* cubic LiCoGe (F-43m): ML-r²SCAN predicted energy band gap 0.00 eV